Crystal, Space group, System, Method, Remark, Result
Co₆Cu₂₀Ni₆₅Ta₉ metallic glass, -, -, ML-r2SCAN, a learned potential made the glass, formation energy 0.04 eV/atom
Al₃CoY₂, P4/mmm, -, ML-r2SCAN, -, bulk modulus 80 GPa
LaAlSe2, R3m, interstitial La, ML-HSE06, further charges may be stable, transition level above valence band (+1/0) 0.79 eV
Bi₂Co₄FeO₁₅Sr₃, P1, "neutral missing oxygen atom, in the oxygen-rich limit", ML-r2SCAN, -, formation energy 1.11 eV